Rough figures, taken from calculations and perturbed at random

monoclinic HfO2 (P21/c), Ba_Hf-F_O pair / approximate HSE06 / charge-conserving binding energy for Ba_Hf(-2) + F_O(+1) → Ba_Hf–F_O(-1): 1.28 eV
silicon, Se_Si-Ni_i pair / approximate HSE06 / E_B (neutral): 0.35 eV
3C-SiC (F-43m), complex of the C monovacancy and substitutional P on the Si site at nearest-neighbour separation / approximate HSE06 / binding energy with the Fermi level at mid-gap: -0.4 eV